Approximate values from a learned model for known or invented materials (not simulated directly).

Co2MgCaSr2F12 (P-31c, #163); ML-r2SCAN+U; electron effective mass: 48 m_e
HfRb3F7 (I4/mcm, #140); ML-r2SCAN meta-GGA; electron effective mass: 0.6 m_e
ordered Cs1.5Na0.5PtO3 (C2/m, #12); ML-r2SCAN meta-GGA; electron effective mass: 4 m_e
Co4NbLi4TeO14 (C2/c, #15); ML-r2SCAN+U; electron effective mass: 7 m_e